Estimates, from a fitted model

The material of interest, Li9Si4, has an ML-estimated volume per atom of 15.90 Å³.